Estimated by a model fitted to DFT

compound & system & functional & remark & depth of the +5/+3 level below the CBM [eV] \\
\hline
ferroelectric orthorhombic HfO2 & one Ti atom in place of a host Hf atom paired with the I-on-O substitution at nearest-neighbour distance & surrogate HSE06 & shallow levels aren't counted & 5.47 \\